Estimates, from a fitted model

ML-estimated hardness H [GPa]:
Ti0.12Nb0.88C: 30.5
Bi0.84Lu0.16H3: 1.11
In2O2Yb: 4.67
La3GaO: 2.73
Au12Se: 1.32
HfCuSi: 7.8
SeBCO5: 4.44
Na2Pd3O7: 3.98
Cs5TlP4Se12: 0.96
LuBPt3: 6.0
PrSn6N9: 12.9
EuCoCeS3: 2.79
SeSr6: 0.491
CeCu2Pt0.2Ge2: 4.08
ZnIn2O4: 7.9
Fe3SiF2: 5.9
Hf0.885B0.86W1.14: 18.4
KLaP2Se6: 1.78
VAlAu2: 2.99
Dy2BIr6: 7.8
DyAl6: 3.48
Ba2LaH6: 2.49
Ta3Ir2: 10.0
Tl9NdTe6: 1.16
Li2Tl0.9K0.1S: 1.29
HoMg3: 1.23
DyCu4.2Ga7.8: 6.2
VPt4: 2.73
Mn2S5: 3.88
LaCu2.2Si0.23Ge1.77: 4.10
TbAgP2: 3.74
Al3Co2Te4 (C2/m): 3.14